Machine-learning estimates, not calculations

Calculations on Pnma SrNbO3(101) on P4/mmm MnAl(001) with surrogate r2SCAN+rVV10 yield a work of separation of 3.07 J/m².